Mg4GeTe2 (space group Pmm2) / ML-r2SCAN+rVV10 / ΔHf: -0.62 eV/atom